Surrogate-model predictions

## ferroelectric orthorhombic HfO2, Lu on Hf's site next to Sn on Hf's site
ML-estimated HSE06 results
remark: shallow levels aren't counted
-1/-3 thermodynamic level below the CBM: 1.29 eV

## C in Fd-3m, complex of B at a C site and a Se atom occupying a C site
ML-predicted HSE06 results
remark: shallow levels aren't counted
+1/0 thermodynamic level (from VBM): 3.81 eV

## diamond cubic Si in Fd-3m, antimony at a silicon site beside a Fe_Si substitution
estimated HSE06 results
binding energy of the complex formed via Fe_Si(0) + Sb_Si(+1) → Fe_Si–Sb_Si(+1): 0.23 eV

## tetragonal SrTiO3, As_O with a neighbouring V_O [-1]
estimated HSE06 results
long-range migration barrier: 2.37 eV